{"formula": "La3Pd2Sn4", "sg": "C2/m", "xc": "ML-r2SCAN meta-GGA", "R at λ = 550 nm [%]": 45.2}
{"formula": "Sr2Gd7Zn8Ga21Pt", "sg": "P-3m1", "xc": "ML-r2SCAN meta-GGA", "R at λ = 550 nm [%]": 59.0}
{"formula": "TiFeSbTe4", "sg": "Pm", "xc": "ML-r²SCAN+rVV10", "R at λ = 550 nm [%]": 45.2}
{"formula": "V3TaIr4", "sg": "Cmmm", "xc": "ML-r2SCAN meta-GGA", "R at λ = 550 nm [%]": 58.5}
{"formula": "La2Mn4ZnAl3", "sg": "P-4m2", "xc": "ML-r2SCAN meta-GGA", "R at λ = 550 nm [%]": 53.5}
{"formula": "SrNiSi", "sg": "Cmce", "xc": "ML-r2SCAN meta-GGA", "R at λ = 550 nm [%]": 46.4}
{"formula": "Zr4C3", "sg": "C2/m", "xc": "ML-r2SCAN meta-GGA", "R at λ = 550 nm [%]": 41.3}
{"formula": "La2NiPtZn4", "sg": "Amm2", "xc": "ML-r2SCAN meta-GGA", "R at λ = 550 nm [%]": 56.1}
{"formula": "MgOs", "sg": "I4/mmm", "xc": "ML-r2SCAN meta-GGA", "R at λ = 550 nm [%]": 54.1}
{"formula": "Sr2RhGe2", "sg": "C2/m", "xc": "ML-r2SCAN meta-GGA", "R at λ = 550 nm [%]": 44.0}
{"formula": "La2RuFe3Ge4", "sg": "P-4m2", "xc": "ML-r2SCAN meta-GGA", "R at λ = 550 nm [%]": 47.3}
{"formula": "Sr4CuMn3", "sg": "Pmm2", "xc": "ML-r2SCAN meta-GGA", "R at λ = 550 nm [%]": 49.7}
{"formula": "EuAu10Sb", "sg": "Pmmm", "xc": "ML-r2SCAN meta-GGA", "R at λ = 550 nm [%]": 56.3}
{"formula": "YbPt12O3", "sg": "P4/mmm", "xc": "ML-r2SCAN meta-GGA", "R at λ = 550 nm [%]": 55.5}
{"formula": "Ti2Al2CoAgSn8Se", "sg": "Pmm2", "xc": "ML-r2SCAN meta-GGA", "R at λ = 550 nm [%]": 57.6}
{"formula": "CuAu3Al2", "sg": "C2/m", "xc": "ML-r2SCAN meta-GGA", "R at λ = 550 nm [%]": 64.7}
{"formula": "La4RhSn2", "sg": "C2/m", "xc": "ML-r2SCAN meta-GGA", "R at λ = 550 nm [%]": 47.8}
{"formula": "Mn2Cu", "sg": "P4/nmm", "xc": "ML-r2SCAN meta-GGA", "R at λ = 550 nm [%]": 49.1}
{"formula": "Sr3Y2Nb15Al5Ni15", "sg": "R3", "xc": "ML-r2SCAN meta-GGA", "R at λ = 550 nm [%]": 55.2}
{"formula": "Y2Cu4InAl3", "sg": "P-4m2", "xc": "ML-r2SCAN meta-GGA", "R at λ = 550 nm [%]": 46.1}
{"formula": "TaIrRhIn", "sg": "Pmmm", "xc": "ML-r2SCAN meta-GGA", "R at λ = 550 nm [%]": 52.6}
{"formula": "Li6Au2Zn", "sg": "P-3m1", "xc": "ML-r2SCAN meta-GGA", "R at λ = 550 nm [%]": 84.0}
{"formula": "CeLu2Ag4Sn4", "sg": "P4/mmm", "xc": "ML-r2SCAN meta-GGA", "R at λ = 550 nm [%]": 52.3}
{"formula": "Sc3B4S", "sg": "P6/mmm", "xc": "ML-r²SCAN+rVV10", "R at λ = 550 nm [%]": 39.3}
{"formula": "BaMgGa4", "sg": "P6/mmm", "xc": "ML-r2SCAN meta-GGA", "R at λ = 550 nm [%]": 60.5}
{"formula": "Sr3CaIr", "sg": "C2/m", "xc": "ML-r2SCAN meta-GGA", "R at λ = 550 nm [%]": 48.2}
{"formula": "GdIr7", "sg": "Fm-3m", "xc": "ML-r2SCAN meta-GGA", "R at λ = 550 nm [%]": 71.0}
{"formula": "AgZn2Ga", "sg": "Imm2", "xc": "ML-r2SCAN meta-GGA", "R at λ = 550 nm [%]": 79.0}
{"formula": "CaMo6Rh6", "sg": "I4/mmm", "xc": "ML-r²SCAN+rVV10", "R at λ = 550 nm [%]": 64.4}
{"formula": "Nb2NiSe2S4", "sg": "C2/m", "xc": "ML-r²SCAN+rVV10", "R at λ = 550 nm [%]": 35.8}
{"formula": "Mn2Al6Ga3ReGe3", "sg": "Cm", "xc": "ML-r2SCAN meta-GGA", "R at λ = 550 nm [%]": 55.2}
{"formula": "YRhGe2", "sg": "I41/amd", "xc": "ML-r2SCAN meta-GGA", "R at λ = 550 nm [%]": 46.1}